# Estimates from a network trained on simulations for real and hypothetical materials (not simulated directly)

Compound  Symmetry  Theory  ρ·λ [×10⁻¹⁶ Ω m²]
NbMn4Ge6  Fmm2  ML-r2SCAN meta-GGA  30.9
Mn2Sr2Ca  Cmmm, No. 65  ML-r2SCAN meta-GGA  32.7
SrLa5  Cm  ML-r2SCAN meta-GGA  33.4
Au4Pt3Rh  P4/mmm, No. 123  ML-r2SCAN meta-GGA  9.3
NaCl-type dysprosium monosulfide  -  ML-r2SCAN meta-GGA  9.9
Pt7La4P6  Im-3m, No. 229  ML-r2SCAN meta-GGA  25.4
TiCaAsP  P-3m1, No. 164  ML-r2SCAN meta-GGA  50.4
Sn8Ag2Ca3As3  I4/mmm, No. 139  ML-r2SCAN meta-GGA  22.7